crystal, space group, method, formation energy [eV per atom]
orthorhombic YSc5Mo2N8, Pmn21, ML-r2SCAN, -1.74
hexagonal Ta2VB6, P6/mmm, ML-r2SCAN, -0.71